A machine-learned model estimated all of the following values to approximate the stated functional; they are not calculations or measurements. Some random noise has been added.

Our surrogate HSE06 estimate of the incremental interstitial binding energy for a single Pd interstitial held at a single S2V defect in silicon (remark: all defects neutral) is 2.82 eV.
We consider Al substituting for Ge at the junction of RhSi (FeSi type) and Ge(110) (remark: an idealized interface), for which the surrogate r2SCAN solute segregation energy (energy with the dopant at its preferred interface site less that with it in the semiconductor) is -1.4 eV.
Surrogate r2SCAN | an interface holding C at a coverage of 0.62 ML between Cu(111) and In2O3(0001) (corundum structure) (remark: not checked against measurements) | work of adhesion (energy per area to part the interface into relaxed surfaces, leaving the impurity where the energy is lower) | about 0.8 J/m2
Method: surrogate r2SCAN; property: segregation energy per dopant atom; structure: the Zn_Si substitutional defect at the buried interface of YRh2-covered Si(001) (remark: an idealized interface); value: -1.89 eV.
Density functional theory with surrogate HSE06 puts the neutral-state binding energy for the Zn interstitial paired with the Pd-on-Zn substitution at nearest-neighbour distance in ZnS (F-43m) at about 3.3 eV.
According to surrogate r2SCAN, the segregation energy (final minus initial energy as the dopant leaves the semiconductor interior for the best interface site) for substitutional Bi on the Si site at the interface that Si(001) forms with amorphous La0.8Si0.2O1.6 (remark: an idealized interface; a learned potential made the glass) equals -0.2 eV.
The table lists the surrogate HSE06 pairing energy (isolated neutral defects minus neutral pair, positive if bound) for a pair of adjacent defects in bulk hexagonal BN comprising an extra Li atom between lattice sites and the Ti-on-B substitution as 1.97 eV.
Surrogate r2SCAN | one B atom in an interstitial position at the interface that Ge(001) forms with CaSi (remark: an idealized interface) | segregation energy (energy change on moving the dopant from inside the semiconductor to its most stable interface site) | -3.6 eV
We report the surrogate r2SCAN interfacial segregation energy (energy at the preferred interface site, taking the semiconductor interior as zero) for Na at an interstitial site at the plane of contact between ZrGe2 and Si(001) (remark: an idealized interface) as -1.4 eV.
Here the total association energy (energy released when the vacancy and all dopants come together, all species neutral) for a monovacancy with two Se and two As substituted in its first shell in germanium is given by surrogate HSE06 as 7.39 eV.
If you need the separation energy per unit area (after relaxation, impurity kept on the side that minimizes the energy) for a layer of Nb(110) on a substrate of anti-CdI2-type Ta2C(0001) with B at a dose of 8.4e14 cm^-2 sandwiched between them (remark: this method has passed no lab check, and failed one on pairs that react), surrogate r2SCAN+rVV10 gives about 6.41 J/m².
For Nb at an interstitial site at the plane of contact between amorphous Hf0.6Mg0.4O1.6 and Si(001) (remark: an idealized interface; a learned potential made the glass), surrogate r2SCAN gives the minimum segregation energy (interface minus semiconductor interior, at the most favourable site) as -0.2 eV.
